Estimated by a model fitted to DFT

Within estimated HSE06, substitutional Al on the Hf sublattice next to Li replacing a Hf atom in baddeleyite-type HfO2 (remark: shallow levels aren't counted) is found to have a +1/0 transition level relative to the CBM (downward) of 5.14 eV.
Within ML-predicted HSE06, a nearest-neighbor pair of Y substituting for Zr and K at a Zr site in monoclinic ZrO2 (space group P21/c) is found to have a binding energy (positive if they attract) (between neutral defects) of 1.09 eV.
Within surrogate r2SCAN, vacancy-mediated P diffusion in Al2O3 (space group R-3c) (corundum, on Al's site, paired with a vacancy of Al, charge -1) is found to have a migration barrier of 2.69 eV.
Y substituting for C adjacent to Al occupying one C site in 4H-SiC was studied in ML-predicted HSE06, where its energy lowering upon pairing, Al_C(0) + Y_C(0) → Al_C–Y_C(0) equals 1.39 eV.